Estimates, from a fitted model

For BaRb4As2: ML-estimated Debye temperature ≈ 181 kelvin
For Ru₇Eu₄Ge₆: ML-estimated Debye temperature ≈ 276 kelvin
For Gd2CdS4: ML-estimated Debye temperature ≈ 237 kelvin
For LaGeRu (#109): ML-estimated Debye temperature ≈ 269 kelvin
For V₂Al₁₈.₉₈₈Ga₁.₂₁₂: ML-estimated Debye temperature ≈ 393 kelvin
For Ni₅V₂O₁₀: ML-estimated Debye temperature ≈ 628 kelvin
For CuZrO3: ML-estimated Debye temperature ≈ 459 kelvin
For CoGa₅Er: ML-estimated Debye temperature ≈ 337 kelvin
For Ge2P3Pd: ML-estimated Debye temperature ≈ 312 kelvin
For GdNi4P2: ML-estimated Debye temperature ≈ 370 kelvin
For V₄MnSb₀.₀₂Bi₁.₉₈: ML-estimated Debye temperature ≈ 203 kelvin
For Ir₀.₅₄₆Rh₀.₃₆₄Se₂: ML-estimated Debye temperature ≈ 251 kelvin
For Ti₀.₇₆Sc₀.₂₄: ML-estimated Debye temperature ≈ 387 kelvin
For Ta₂Ti₂Sr₂OF₂: ML-estimated Debye temperature ≈ 233 kelvin
For Ga₃K₂As₃: ML-estimated Debye temperature ≈ 238 kelvin
For Zn0.95Co0.05Sb2S4: ML-estimated Debye temperature ≈ 202 kelvin